Properties predicted by machine learning for materials that may not exist (not first-principles results):

ML-r2SCAN+rVV10 run on CuZn(110) on Li-ended LiAlO2(101) (γ-LiAlO2 structure) (remark: this method failed a lab check) finished: reversible work per unit area to separate the interface into two free surfaces = 0.62 J m-2
ML-r2SCAN+rVV10 run on Ba(110) bonded to Na2O(111) (remark: this method failed a lab check) finished: reversible work per unit area to separate the interface into two free surfaces = 0.41 J m-2
ML-r2SCAN+rVV10 run on Cu(001) bonded to MoB2(10−14) (remark: this method failed a lab check) finished: reversible work per unit area to separate the interface into two free surfaces = 3.32 J m-2
ML-r2SCAN+rVV10 run on Ta(110) bonded to Ti-terminated CaTiO3(010) (remark: this method failed a lab check) finished: reversible work per unit area to separate the interface into two free surfaces = 2.58 J m-2
ML-r2SCAN+rVV10 run on CuZn(110) bonded to MgO(001) (remark: this method failed a lab check) finished: reversible work per unit area to separate the interface into two free surfaces = 0.61 J m-2
ML-r2SCAN+rVV10 run on Sr(111) bonded to CaTiO3(001) (remark: this method failed a lab check) finished: reversible work per unit area to separate the interface into two free surfaces = 1.42 J m-2
ML-r2SCAN+rVV10 run on Na(110) bonded to α-cristobalite-type SiO2(001) (remark: this method failed a lab check) finished: reversible work per unit area to separate the interface into two free surfaces = 1.71 J m-2
ML-r2SCAN+rVV10 run on Cr(110) bonded to β-gallia-type Ga2O3(010) (remark: this method failed a lab check) finished: reversible work per unit area to separate the interface into two free surfaces = 3.08 J m-2